## amorphous Te54Sb32As14
ML-r2SCAN+rVV10 results
remark: a learned potential made the glass
dens.: 5.8 g cm⁻³

## In2AsP with an a-Si0.6Hf0.4O2 overlayer
ML-r2SCAN with hybrid band edges results
remark: a learned potential made the glass; this method failed a lab check
conduction-band offset ΔEc (insulator relative to the semiconductor): 4.1 eV

## As4GeSn2 (P1)
ML-r2SCAN+rVV10 results
formation energy from the elements: 0.0 eV/atom

## AuSb(PO4)2 (C2/m), (10-1) surface
ML-DFT (r2SCAN) results
E_surf: 0.6 J/m^2

## ZrZnO3 (R3c)
ML-r2SCAN, quasi-harmonic to first order results
mean linear thermal expansion coefficient at 300 K from r2SCAN: 8 10⁻⁶/K

## I4/mmm KrF2 (112)/Pnma LaLuO3 (100) junction
ML-r2SCAN+rVV10 results
remark: this method failed a lab check
work of separation per unit area: 2.1 J/m^2

## WN on Ge(111)
ML-r2SCAN with HSE06 band edges results
remark: this method failed a lab check
Schottky barrier height for electrons: 0.5 eV

## Ta3Mg on a-SiO2
ML-DFT (r2SCAN) results
remark: a learned potential made the glass
unrelaxed work of separation: 1.6 J/m^2

## crystalline PdZn on a-SiO2
ML-DFT (r2SCAN) results
remark: a learned potential made the glass
unrelaxed work of separation: 0.2 J/m^2

## Pn-3m Cu2O (111)/P42/nmc ZrO2 (001) junction
ML-r2SCAN+rVV10 results
remark: this method failed a lab check
work of separation per unit area: 1.4 J/m^2

## InTi5N4 (P63/mmc), neutral N vacancy, N-rich
ML-DFT (r2SCAN) results
energy of formation: 3.3 eV

## BSc2 (P63/mmc)
ML-DFT (r2SCAN) results
G: 48 GPa